Estimates for ideal, clean interfaces

[ML-r²SCAN+rVV10] Pm-3m ZrRu(111) on Pm-3m AuZn(110): work of separation per unit area = 3.6 J/m²
[ML-r²SCAN+rVV10] bcc W(111) deposited on trigonal CaMg₂As₂(10-11) (remark: this method failed a lab check: work of separation): work of separation per unit area = 2.08 J/m²